Surrogate-model predictions

formula	case	functional	pairing energy (> 0 is attractive) for neutral defects [eV]
ferroelectric orthorhombic HfO₂	strontium–niobium complex (Sr(Hf)–Nb(Hf))	surrogate HSE06	2.98